Properties predicted by machine learning:

Within ML-r²SCAN, Na6YSb3PdSe10 (P-1, triclinic) is found to have a hole effective mass of 1.6 m0.

Within ML-r2SCAN, averaged at 300 K, over all directions, AlThSiAs3S2 (P-31m, trigonal) is found to have an average hole effective mass of 0.7 m0.

MgPb4S5 (C2/m, monoclinic) was studied in ML-r²SCAN, where its hole effective mass equals 0.28 m0.

Within ML-r²SCAN, BiNaRb2F6 (C2/m, monoclinic) is found to have a hole effective mass of 5 m0.

TlCuCd2S4 (Pmn21) was studied in ML-r2SCAN+rVV10, where its hole effective mass equals 1.2 m0.

Within ML-r2SCAN+U, ZrCo3O5 (P21/c, monoclinic) is found to have a hole effective mass of 6 m0.

Within ML-r2SCAN+rVV10, Na2CdSnS4 (C2) is found to have a hole effective mass of 1.3 m0.

Within ML-r²SCAN, Li2CaPbCl6 (R3) is found to have a hole effective mass of 4 m0.

Within ML-r2SCAN+rVV10, Cs6HF5 (C2/m) is found to have a hole effective mass of 8 m0.

C42H30S2O2 (P-1, triclinic) was studied in ML-r2SCAN+rVV10, where its hole effective mass equals 6 m0.

Within ML-r²SCAN, BiMoNaO5 (P21/c, monoclinic) is found to have a hole effective mass of 4 m0.

Within ML-r²SCAN, LuHO (F-43m, cubic) is found to have a hole effective mass of 1.4 m0.

Bi2V3P6O24 (P4/mbm, tetragonal) was studied in ML-r2SCAN+U+rVV10, where its hole effective mass equals 14 m0.

Within ML-r2SCAN+rVV10, BeZr6Cl12 (R-3) is found to have a hole effective mass of 4 m0.

TaCa3LiO6 (R-3c, rhombohedral) was studied in ML-r²SCAN, where its hole effective mass equals 3.2 m0.

Within ML-r2SCAN+rVV10, BeRe2O8 (P-3m1) is found to have a hole effective mass of 4 m0.